Surrogate-model predictions for known or invented materials

compound; functional; remark; unrelaxed interfacial separation energy per unit area [J m⁻²]
film of La3Ru on a-ZrO2; ML-DFT-r2SCAN; a learned potential made the glass; 3.52